{"compound": "monolayer Bi2Te3/IrO2(110)", "method": "ML-r2SCAN+rVV10 with HSE06 band edges", "remark": "this method failed a lab check", "Schottky barrier Φn [eV]": -0.32}
{"compound": "SrMgSbF", "space_group": "R-3m", "system": "(0001) facet", "method": "ML-r2SCAN+rVV10", "ionization potential (IP) [eV]": 3.35}